| compound | symmetry | method | resistivity times mean free path [×10⁻¹⁶ Ω m²] |
|---|---|---|---|
| Ag3Zn2MgSb3 | #59 | ML-r²SCAN | 74 |
| MnNi3 | #139 | ML-r²SCAN | 9.3 |
| Rh4Ni5In2Sc4Ca3 | #164 | ML-r²SCAN | 19.6 |
| La3Pt2P3 | Cmcm | ML-r²SCAN | 53.5 |
| LiZrAs | #189 | ML-r²SCAN | 47.6 |
| Rh3Th7 | #186 | ML-r²SCAN | 27.3 |
| V10Er | #12 | ML-r²SCAN | 19.9 |
| Zn3NbTi4 | #123 | ML-r²SCAN | 19.1 |